Neural-network predictions for materials that may not exist (not first-principles results).

- BaAcGaS4 in P21/m: ML-r²SCAN+rVV10 predicted Eg (direct) 2.35 eV
- Lu3GdS4O16 in Cc, monoclinic: ML-HSE06 predicted Eg (direct) 5.74 eV